Q: What does ML-r²SCAN give for Dy2Zn17 [P63/mmc]?
A: The absorption of a small sphere in water (400 to 700 nm) is 9.1 μm²/μm³.

Task: estimate the ML-r²SCAN result for Ba<sub>2</sub>CuGePd<sub>7</sub>Pt<sub>4</sub> [I4mm].
Answer: absorption of a small sphere in water (400 to 700 nm) 16.6 μm²/μm³

Task: estimate the ML-r²SCAN result for Cu4AlSn5 [C2/m].
Answer: absorption of a small sphere in water (400 to 700 nm) 10.4 μm²/μm³

Q: What does ML-r²SCAN give for Ga<sub>32</sub>InV<sub>7</sub>Sc<sub>14</sub>As<sub>7</sub>N<sub>4</sub> [P4/nmm]?
A: The absorption of a small sphere in water (400 to 700 nm) is 10.9 μm²/μm³.

Task: estimate the ML-r²SCAN result for Rh2AuSn4 [R-3m].
Answer: absorption of a small sphere in water (400 to 700 nm) 15.0 μm²/μm³

Q: What does ML-r²SCAN give for MnRu2Ga2Ge [P4mm]?
A: The absorption of a small sphere in water (400 to 700 nm) is 11.7 μm²/μm³.

Q: What does ML-r²SCAN give for Bi<sub>3</sub>In<sub>4</sub>Sr<sub>2</sub> [Cmce]?
A: The absorption of a small sphere in water (400 to 700 nm) is 12.8 μm²/μm³.

Task: estimate the ML-r²SCAN result for Ag<sub>15</sub>Sr<sub>2</sub>Na<sub>2</sub> [R-3m].
Answer: absorption of a small sphere in water (400 to 700 nm) 45.0 μm²/μm³

Task: estimate the ML-r²SCAN result for Zr<sub>4</sub>C<sub>2</sub>S [R-3m].
Answer: absorption of a small sphere in water (400 to 700 nm) 17.1 μm²/μm³

Q: What does ML-r²SCAN give for FeZnGaGe [P42nm]?
A: The absorption of a small sphere in water (400 to 700 nm) is 7.92 μm²/μm³.

Task: estimate the ML-r²SCAN result for AgNi<sub>3</sub>P<sub>8</sub> [Fmmm].
Answer: absorption of a small sphere in water (400 to 700 nm) 9.3 μm²/μm³

Task: estimate the ML-r²SCAN result for Ca2BaGa3 [P63/mmc].
Answer: absorption of a small sphere in water (400 to 700 nm) 19.4 μm²/μm³

Q: What does ML-r²SCAN give for Cu<sub>13</sub>Lu<sub>4</sub>P<sub>2</sub>N<sub>2</sub> [Cmmm]?
A: The absorption of a small sphere in water (400 to 700 nm) is 18.5 μm²/μm³.

Q: What does ML-r²SCAN give for Al<sub>16</sub>Pt<sub>9</sub>Ca<sub>2</sub> [Immm]?
A: The absorption of a small sphere in water (400 to 700 nm) is 22.2 μm²/μm³.

Task: estimate the ML-r²SCAN result for Ga<sub>5</sub>CuZr<sub>4</sub> [P4/m].
Answer: absorption of a small sphere in water (400 to 700 nm) 13.3 μm²/μm³

Task: estimate the ML-r²SCAN result for SnZrMn [F-43m].
Answer: absorption of a small sphere in water (400 to 700 nm) 13.3 μm²/μm³

Q: What does ML-r²SCAN give for Pd<sub>3</sub>TlSe<sub>4</sub> [P-3m1]?
A: The absorption of a small sphere in water (400 to 700 nm) is 16.5 μm²/μm³.

Task: estimate the ML-r²SCAN result for Cu<sub>2</sub>Pt<sub>3</sub>Ir [P-3m1].
Answer: absorption of a small sphere in water (400 to 700 nm) 13.2 μm²/μm³

Q: What does ML-r²SCAN give for Mn2GaN [P63/mmc]?
A: The absorption of a small sphere in water (400 to 700 nm) is 14.6 μm²/μm³.

Task: estimate the ML-r²SCAN result for Ga<sub>2</sub>ScCa [Amm2].
Answer: absorption of a small sphere in water (400 to 700 nm) 21.4 μm²/μm³

Q: What does ML-r²SCAN give for Zr<sub>3</sub>In<sub>2</sub>C<sub>2</sub>Bi<sub>2</sub> [R-3m]?
A: The absorption of a small sphere in water (400 to 700 nm) is 13.7 μm²/μm³.

Q: What does ML-r²SCAN give for In<sub>2</sub>Ir<sub>3</sub>Sc<sub>5</sub> [I2<sub>1</sub>3]?
A: The absorption of a small sphere in water (400 to 700 nm) is 11.8 μm²/μm³.

Q: What does ML-r²SCAN give for GaCu<sub>3</sub> [Pm-3m]?
A: The absorption of a small sphere in water (400 to 700 nm) is 23.9 μm²/μm³.

Q: What does ML-r²SCAN give for Hg<sub>2</sub>Ti<sub>2</sub>MgHfSr [P3m1]?
A: The absorption of a small sphere in water (400 to 700 nm) is 17.5 μm²/μm³.

Task: estimate the ML-r²SCAN result for Ba<sub>3</sub>CsSi<sub>23</sub> [Pm-3n].
Answer: absorption of a small sphere in water (400 to 700 nm) 6.44 μm²/μm³

Q: What does ML-r²SCAN give for SnIn<sub>2</sub>Ir<sub>2</sub>RhY<sub>3</sub> [Amm2]?
A: The absorption of a small sphere in water (400 to 700 nm) is 14.6 μm²/μm³.

Q: What does ML-r2SCAN+rVV10 give for La<sub>2</sub>AsSe [R-3m]?
A: The absorption of a small sphere in water (400 to 700 nm) is 8.31 μm²/μm³.

Task: estimate the ML-r²SCAN result for SnNi<sub>4</sub>Er<sub>2</sub>Si<sub>3</sub> [P-4m2].
Answer: absorption of a small sphere in water (400 to 700 nm) 19.2 μm²/μm³

Task: estimate the ML-r²SCAN result for Ga<sub>2</sub>PtCo [P4/mmm].
Answer: absorption of a small sphere in water (400 to 700 nm) 16.3 μm²/μm³

Q: What does ML-r²SCAN give for Pt<sub>6</sub>Ag<sub>4</sub>NiTi<sub>6</sub> [P-3m1]?
A: The absorption of a small sphere in water (400 to 700 nm) is 14.3 μm²/μm³.

Q: What does ML-r²SCAN give for HfZr<sub>2</sub>NbGeW [P6<sub>3</sub>/mmc]?
A: The absorption of a small sphere in water (400 to 700 nm) is 12.2 μm²/μm³.

Task: estimate the ML-r²SCAN result for AuCu<sub>4</sub>Pd<sub>3</sub> [P-43m].
Answer: absorption of a small sphere in water (400 to 700 nm) 20.1 μm²/μm³